Estimates, from a fitted model

Each compound, then its ML-estimated melting point [K]
Rb2NaAlCl6 819
YbLi<sub>3</sub>I<sub>6</sub> 783
Al<sub>5</sub>As<sub>4</sub>Na<sub>6</sub>P<sub>3</sub> 1287
Na3NdI6 797
MoS<sub>3</sub> 1001
GaTeRh 1309
CdNaF<sub>3</sub> 1107
Nd2Mg17 998
Ho<sub>2</sub>Pr 1403
SrKF<sub>3</sub> 1372
NbAg7As4 1091
SrEr<sub>2</sub>Te<sub>4</sub> 1696
InGaHgO4 1580
LiSeGeN 1129
Mo<sub>2</sub>P 2115
RbNi<sub>2</sub>S<sub>2</sub> 1243
CdZnSiSe<sub>4</sub> (Ama2) 1231
PrAl3H12 (Fm-3c) 766
Ho<sub>2</sub>As 2195
LaCd2 (Fd-3m) 1212
Cu<sub>3</sub>YS<sub>3</sub> 1396